Estimates, from a fitted model

For each compound: ML-estimated enthalpy of formation ΔH_f [eV/atom]; ML-estimated bulk modulus [GPa]; ML-estimated thermal conductivity [W/(m K)]
K2H2WO5: -1.92 26 1.27
Cs2Na2TiO4: -2.33 42 0.94
Hg2Ge3S3O14: -1.41 41 1.87
LuCoB2O6: -2.70 180 8.5
La2Hg3O6 (R-3c): -2.00 76 1.54
PSe2: -0.16 16 2.84
SrW6: 0.16 210 26.2
Mg2Rh: -0.40 73 58
C6I4O2 (P21/c): 0.02 11 2.43
Eu3Ga4Pd4: -0.83 76 15.1
Rb2SeCl4: -1.45 12 0.56
KCdBrO: -1.57 37 1.92
Nb2Cd5As2O15: -1.87 90 1.92
B(ClO3)3: -0.35 14 2.57
ZnSi3: 0.00 80 7.7
Sc8FeCoS14: -1.83 79 2.78
Ag0.9Sb0.1: -0.01 90 56
V3Cu2: 0.03 160 20.1
Ba14Si19: -0.52 34 1.20
In3P (I-4): -0.13 46 12.3
Ba4P2O9: -3.24 70 2.23
Co5CuC2O8: -1.21 130 2.98
Al6Hg2: -0.03 71 50
Ge2O5: -1.65 80 14.3